Cr5Dy3Pr2Te3S2O30 (space group No. 2)
functional: ML-r2SCAN+U and HSE06
ε∞: 3.8

ordered BeSnAs0.5P1.5 (space group No. 5), Zn interstitial
functional: an ML model of the study of a defect (r2SCAN, against HSE06's band edges)
remark: further charges may be stable
ΔEf of the defect at midgap under optimal growth conditions for its formation: 2.9 eV